Estimates for ideal, clean interfaces

Formula	Method	Remark	Result
B2 HoRh(111) grown on CsCl-type SmRh(110)	ML-r²SCAN+rVV10	-	work of interfacial separation 3 J/m2
cubic La2Hf2O7(110) grown on cubic SrN2O6(110)	ML-r²SCAN+rVV10	-	work of interfacial separation 0.9 J/m2
Fm-3m ScSe(100) on Pm-3m Sr3SnO(100)	ML-r²SCAN+rVV10	-	work of interfacial separation 0.8 J/m2
D03 Fe3Al(100) grown on hexagonal Ho(10-10)	ML-r²SCAN+rVV10	-	work of interfacial separation 3.4 J/m2
cubic TiC(100) grown on hexagonal NiSb(10-10)	ML-r²SCAN+rVV10	-	work of interfacial separation 1 J/m2
tetragonal Ba2OTe(001) grown on tetragonal SnF4(001)	ML-r²SCAN+rVV10	-	work of interfacial separation 0.3 J/m2
cubic BaO(100) grown on rhombohedral Bi2GeTe4(0001)	ML-r²SCAN+rVV10	-	work of interfacial separation 0.4 J/m2
Pm-3m LaPd3(100) on R-3c LaAlO3(01-12)	ML-r²SCAN+rVV10	this method failed a lab check: work of separation	work of interfacial separation 1.2 J/m2
α-Ti3AlC2(0001) grown on hexagonal TaSi2(10-10)	ML-r²SCAN+rVV10	-	work of interfacial separation 4 J/m2
ε-Cu15Si4(110) grown on half-Heusler NdPdBi(110)	ML-r²SCAN+rVV10	this method failed a lab check: work of separation	work of interfacial separation 2.2 J/m2
I4/mcm Nb5Si3(110) on Fm-3m Al(100)	ML-r²SCAN+rVV10	-	work of interfacial separation 3.6 J/m2
cubic Fe4N(100) grown on hexagonal NiSb(10-10)	ML-r²SCAN+rVV10	-	work of interfacial separation 2.8 J/m2
cubic Si(100) grown on cubic RbI(100)	ML-r²SCAN+rVV10	-	work of interfacial separation 0.3 J/m2
tetragonal MnO2(110) grown on cubic InP(100)	ML-r²SCAN+rVV10	-	work of interfacial separation 1.5 J/m2
fcc Rh(110) grown on orthorhombic V2C(010)	ML-r²SCAN+rVV10	-	work of interfacial separation 5.5 J/m2
trigonal Ta2C(0001) grown on β-W(111)	ML-r²SCAN+rVV10	-	work of interfacial separation 5.7 J/m2
Pm-3n Nb3Sn(110) on Pm-3m ErMg(110)	ML-r²SCAN+rVV10	-	work of interfacial separation 3.1 J/m2
tetragonal KrF2(101) grown on pyrochlore La2Zr2O7(110)	ML-r²SCAN+rVV10	-	work of interfacial separation 0.7 J/m2
cubic Cu3Au(100) grown on orthorhombic Ba2ZnBi2(010)	ML-r²SCAN+rVV10	this method failed a lab check: work of separation	work of interfacial separation 1.4 J/m2
P63/mmc AuSn(10-10) on Pmmn Cu3Ge(100)	ML-r²SCAN+rVV10	-	work of interfacial separation 1.6 J/m2
Pm-3m ScRh3(100) on Fm-3m LiF(100)	ML-r²SCAN+rVV10	this method failed a lab check: work of separation	work of interfacial separation 0.9 J/m2
P63/mmc Hf2S(0001) on I41/amd YSi2(001)	ML-r²SCAN+rVV10	-	work of interfacial separation 3.8 J/m2
hexagonal Ti(10-10) grown on tetragonal TaO2(110)	ML-r²SCAN+rVV10	-	work of interfacial separation 4.3 J/m2
Pt(001) on Sr-terminated SrHfO3(010) (orthorhombic perovskite type)	ML-r²SCAN+rVV10	this method failed a lab check: a work of adhesion's change between two substrates	work of separation (WoS) 1.5 J/m2